Machine-learning estimates, not calculations

film of tetragonal LaCuOS(102) on cubic KMgF₃(110) / ML-predicted r2SCAN+rVV10 / work of separation 0.8 J/m^2
film of cubic KBr(100) on zircon-type HfSiO₄(110) / ML-predicted r2SCAN+rVV10 / work of separation 0.3 J/m^2
Tl(0001) bonded to ZnO(101̄0) / ML-predicted r2SCAN+rVV10 (remark: this method failed a lab check: a work of adhesion's change between two substrates) / work of separation 0.8 J/m^2
Fm-3m HoS(100) on P-3m1 Ta2C(0001) / ML-predicted r2SCAN+rVV10 / work of separation 2.4 J/m^2